Learned estimates of DFT results for real and hypothetical materials (not simulated directly)

Calculations on SiO₂(001) (P4₁2₁2) grown on tetragonal Ti₅Te₄(110) with ML-r²SCAN+rVV10 (remark: this method failed a lab check) yield an interface separation energy of 1.43 J/m².